ML estimates for known or invented materials.

Compound & Symmetry & Case & Theory & Remark & Result \\
\hline
Sr$_{4}$UGa$_{3}$Br$_{6}$Cl$_{9}$ & R$\bar{3}$ & - & ML-r2SCAN+rVV10 & - & predicted band gap 1.10 eV \\
In$_{0.5}$Al$_{0.3125}$Ga$_{0.1875}$As/AlAs$_{0.25}$Sb$_{0.75}$ heterojunction on InP(001) & - & - & ML-HSE06+SOC & this method failed a lab check & electron barrier from the first layer into the second 0.59 eV \\
glassy Nb$_{0.3}$Ti$_{0.29}$La$_{0.22}$Sr$_{0.19}$O$_{x}$ & - & - & ML-DFT (r2SCAN) & a learned potential made the glass & static dielectric constant 21.3 \\
RbTbO2 & R-3m & - & ML-PBEsol+U & - & electronic permittivity 3.73 \\
Sc$_{21}$Ti$_{5}$As$_{3}$S$_{23}$ & I4$_{1}$/amd & - & ML-r2SCAN+rVV10 & - & predicted band gap 0.00 eV \\
CaMg$_{5}$S$_{6}$ & C2/m & at T = 300 K & ML-DFT (r2SCAN) & - & isotopically pure lattice thermal conductivity 6.3 W/(m K) \\
dimagnesium silicate & Cmc2$_{1}$ & N$_{\mathrm{O}}$ & ML-hybrid DFT (HSE06) & further charges may be stable & transition level above valence band (0/-1) 2.25 eV \\
Ca$_{3}$Co$_{4}$P$_{4}$ & I$\bar{4}$3m & (110) face & ML-DFT-PBEsol & - & work function 2.66 eV \\
PdPt$_{3}$Se$_{4}$ & P4$_{2}$/m & H$_{\mathrm{i}}$, growth conditions giving the lowest defect formation energy & ML-r2SCAN+rVV10 with HSE06 band edges & further charges may be stable & formation energy with Fermi level in mid gap 0.72 eV \\
V3Rh on c-BN(001) & - & - & ML-r2SCAN with HSE06 band edges & this method failed a lab check & electron barrier 3.34 eV \\
glassy zirconium hafnium barium oxynitride (Zr$_{0.75}$Hf$_{0.16}$Ba$_{0.09}$O$_{1.228}$N$_{0.454}$) & - & - & ML-r2SCAN+rVV10 & a learned potential made the glass & Young's modulus 130 GPa \\
KNiPu$_{2}$S$_{4}$ & Cmcm & - & ML-DFT (r2SCAN) & - & bulk modulus 52 GPa \\
BaMoO$_{4}$(101) (I4$_{1}$/a)/TiS$_{2}$(0001) (P$\bar{3}$m1) stack & - & - & ML-r2SCAN+rVV10 & this method failed a lab check & work of separation 0.26 J/m² \\
PdTe on a H-terminated diamond(110) substrate & - & - & ML-DFT (r2SCAN) & - & interface energy -0.28 J/m² \\
InVO4 & I41/amd & neutral O vacancy, O-rich & ML-DFT (r2SCAN) & - & defect formation energy 4.66 eV \\
Rb$_{2}$In$_{2}$O(BiO$_{3}$)$_{2}$ & P2$_{1}$/c & - & ML-DFT (r2SCAN) & - & hole mass 5.3 m_e \\
Ag$_{3}$Sn on a GaN(000$\bar{1}$) substrate & - & - & ML-r2SCAN with HSE06 band edges & this method failed a lab check & electron barrier 1.96 eV \\
amorphous Se38Te62 & - & - & ML-r2SCAN+D3 & a learned potential made the glass & formation energy 0.09 eV/atom \\
Ti(0001) (P6$_{3}$/mmc)/Bi$_{12}$SiO$_{20}$(100) (I23) contact & - & - & ML-r2SCAN+rVV10 with HSE06 band edges & this method failed a lab check & electron barrier 0.82 eV \\
YGe on a diamond(111) substrate & - & - & ML-DFT (r2SCAN) & - & interface energy 2.97 J/m² \\
Ge$_{2}$Te$_{4}$As$_{3}$ & P4/mmm & Ge_Te–Te_Ge double antisite, charge: 0 & ML-DFT (r2SCAN) & - & energy to exchange two nearby atoms 0.35 eV \\
lithium tellurate & Pbcn & - & ML-r2SCAN+rVV10 & - & mean electron mass 0.60 m_e \\
potassium chlorostannate & Fm$\bar{3}$m & (110) face, from the bulk band edges & ML-hybrid DFT (HSE06) & - & ionization energy 8.41 eV \\
amorphous Al36Hf36Cr28 oxide & - & - & ML-r2SCAN+rVV10 & a learned potential made the glass & density 6.09 g/cm³ \\